Estimates from a network trained on simulations for possibly hypothetical materials (not calculations):

AlAs/Hg0.25Zn0.4375Cd0.3125S on GaAs(110) was studied in ML-HSE06 + spin-orbit coupling (remark: this method failed a lab check), where its VBM of AlAs relative to Hg0.25Zn0.4375Cd0.3125S equals 0.83 eV.
Within ML-r²SCAN+rVV10, averaged at 300 K, CdHF (space group Pnma, #62) is found to have a mean hole effective mass m_h* of 1.14 m_0.